Learned estimates of DFT results for known or invented materials

[ML-r²SCAN] amorphous Al84Si16 (remark: a learned potential made the glass): formation energy = 0.04 eV atom⁻¹